Calculated results with some random noise added

crystal  symmetry  case  method  remark  result
4H-SiC  -  complex of Ti substituting for Si and the Sc-on-Si substitution at nearest-neighbour separation  approximate HSE06  -  0/-1 level below the conduction band minimum 2.87 eV
Hf0.5Zr0.5O2 in hafnia's polar orthorhombic form, with Hf and Zr in alternate (001) planes  -  C_O-W_Hf pair  approximate HSE06  some electrons of C_O–W_Hf(-4) may be the host's own  CBM-referenced depth of ε(-2/-4) 0.76 eV
wurtzite GaN  P63mc  interstitial F next to interstitial F  approximate HSE06  the host may rearrange around F_i–F_i(+1)  depth of the +1/-1 level below the CBM 1.5 eV
monoclinic ZrO2  -  N at an O site next to Si in place of one Zr atom  approximate HSE06  the host may rearrange around N_O–Si_Zr(+7); N_O–Si_Zr(+7) may not be converged; N_O–Si_Zr(+5) can rearrange into a lower defect; N_O–Si_Zr(+5) may not be converged  ε(+7/+5) measured down from the conduction band edge 4.8 eV
α-Al2O3  R-3c  Hf occupying one Al site as a nearest neighbour of substitutional Zn on the Al site  approximate HSE06  -  depth of the +1/0 level below the CBM 7.76 eV
wurtzite ZnO  -  Mg on Zn's site next to a vacancy of Zn  approximate HSE06  -  transition level below conduction band (-1/-2) 1.47 eV